Predictions of a model fitted to DFT for real and hypothetical materials

When Zn and Ga on each other's sites in GaZn2 (Fm-3m) (charge: 0) is calculated with ML-r2SCAN meta-GGA, the energy required to interchange two atoms on nearby lattice sites is 0.26 eV. When an amorphous SiO₂/HfO₂ stack with an oxide layer whose cations are 50% rubidium and 50% tantalum is calculated with ML-r2SCAN meta-GGA (remark: a learned potential made the glass; this method failed a lab check; the HfO2 is largely crystalline), the gate threshold voltage shift is -1.183 V. We ran ML-r2SCAN+rVV10 on Tl₂Cd₃Br₈ (P1̄, no. 2) and found that its average electron effective mass is 0.66 m0. When Zr₃Al₄C₆ (R3̄m, no. 166) is calculated with ML-r2SCAN meta-GGA, the bulk resistivity at room temperature is 36.7 micro-ohm cm. We ran ML-HSE06 hybrid DFT on La on the Cs site in CsLaZnSe₃ (Cmcm, no. 63) (remark: further charges may be stable) and found that its (0/-) level relative to the valence band maximum is 2.86 eV. We ran ML-HSE06 hybrid DFT on the (100) surface of GeS2 (Fdd2) (from the bulk band edges) and found that its valence band maximum below the vacuum level is 7.29 eV. When Cd vacancy in Cd2SnP4 (Pnma) is calculated with ML-HSE06 hybrid DFT (remark: further charges may be stable), the (0/-) level relative to the valence band maximum is 0.08 eV. When MgZn₂Ge₃W₃O₁₈ (P4₂nm, no. 102) is calculated with ML-r2SCAN meta-GGA, the ε(0) is 23.9.